formula  symmetry  theory  refractive index n (λ → ∞)
NpTi2V3Pb3O15  P2_1  ML-r2SCAN+U shifted to the HSE06 gap  2.37